Surrogate-model predictions

At the ML-predicted r²SCAN+rVV10 level, LuPd(110) covered by PdHg(110) shows a work of interfacial separation of 2.7 J/m^2.
At the ML-predicted r²SCAN+rVV10 level, YSe(100) covered by Al(100) shows a work of interfacial separation of 1.6 J/m^2.
At the ML-predicted r²SCAN+rVV10 level, CuPd(110) on YB2(10−11) (aluminium diboride structure) (remark: this method has passed no lab check, and failed one on pairs that react) shows a work of separation (WoS) of 3.3 J/m^2.
At the ML-predicted r²SCAN+rVV10 level, V3Si(110) covered by MgCu2(110) shows a work of interfacial separation of 4.8 J/m^2.
At the ML-predicted r²SCAN+rVV10 level, Ru(0001) covered by cubic La(100) shows a work of interfacial separation of 3.6 J/m^2.
According to ML-predicted r²SCAN+rVV10, BaAg5(0001) covered by hexagonal La(0001) has a work of interfacial separation of 2 J/m^2.
At the ML-predicted r²SCAN+rVV10 level, Immm V3B4(001) on P42/mnm TaO2(100) shows a work of interfacial separation of 3.3 J/m^2.
According to ML-predicted r²SCAN+rVV10, R-3m B13C2(0001) on R-3m RbTmO2(0001) (remark: this method failed a lab check: work of separation) has a work of interfacial separation of 0.6 J/m^2.
At the ML-predicted r²SCAN+rVV10 level, RbDyO2(10-14) covered by GeSe(001) shows a work of interfacial separation of 0.6 J/m^2.
According to ML-predicted r²SCAN+rVV10, α-W(100) covered by HfSi(110) has a work of interfacial separation of 4.5 J/m^2.
At the ML-predicted r²SCAN+rVV10 level, LaRhO3(001) covered by LaCrO3(001) shows a work of interfacial separation of 3.2 J/m^2.
According to ML-predicted r²SCAN+rVV10, Cu2S(101) covered by KZnF3(110) has a work of interfacial separation of 0.6 J/m^2.
At the ML-predicted r²SCAN+rVV10 level, PtAs2(100) covered by Co2Al9(001) (remark: this method failed a lab check: work of separation) shows a work of interfacial separation of 2.3 J/m^2.
According to ML-predicted r²SCAN+rVV10, Na(110) covered by Ti3Al(10-10) has a work of interfacial separation of 1.2 J/m^2.
According to ML-predicted r²SCAN+rVV10, I4/mmm OsAl2(101) on P42/mnm CoF2(100) has a work of interfacial separation of 2.2 J/m^2.
At the ML-predicted r²SCAN+rVV10 level, SrMnO3(110) covered by AlN(0001)A shows a work of interfacial separation of 3.3 J/m^2.